Properties predicted by machine learning for known or invented materials:

ML-r2SCAN run on Ba4La2Fe2O11 (Pmc2_1, No. 26) finished: largest local moment = 3.1 Bohr magnetons
ML-r2SCAN run on FeGe6Sn (P-6m2, No. 187) finished: largest local moment = 2.2 Bohr magnetons
ML-r2SCAN run on Cu3B2SO9 (Cc, No. 9) finished: largest local moment = 0.7 Bohr magnetons
ML-r2SCAN run on Li2MnCr3O8 (P4/mmm, No. 123) finished: largest local moment = 2.6 Bohr magnetons
ML-r2SCAN run on Hf7Co8SnPt4 (P4/mbm, No. 127) finished: largest local moment = 1.4 Bohr magnetons
ML-r2SCAN+U run on YCo2Al3Ge2O12 (I41/acd) finished: largest local moment = 2.5 Bohr magnetons
ML-r2SCAN run on Ni3Ru13 (Pm-3n, No. 223) finished: largest local moment = 0.6 Bohr magnetons
ML-revTPSS run on Co2ZnGe2 (Pmma, No. 51) finished: largest local moment = 0.32 Bohr magnetons
ML-r2SCAN run on Ba3Sr3Mn4Cr2O18 (P321) finished: largest local moment = 2.8 Bohr magnetons
ML-r2SCAN run on CoOs3Ga6 (I41md) finished: largest local moment = 1.0 Bohr magnetons
ML-r2SCAN+rVV10 run on Li2Mn3Te4 (Ibam, No. 72) finished: largest local moment = 4 Bohr magnetons
ML-r2SCAN+U run on Sr3MnO5 (I4/mmm, No. 139) finished: largest local moment = 2.4 Bohr magnetons
ML-r2SCAN+U run on AlCrMo2O8 (C222_1, No. 20) finished: largest local moment = 2.4 Bohr magnetons
ML-HSE06 run on Sn2CoBiO6 (P2_1/c, No. 14) finished: largest local moment = 2.6 Bohr magnetons
ML-r2SCAN+rVV10 run on Pr4UN5 (I4/m) (remark: 4f moments left out) finished: largest local moment = 0.9 Bohr magnetons
ML-r2SCAN+U run on Cu2BaSbO6 (R-3, No. 148) finished: largest local moment = 0.7 Bohr magnetons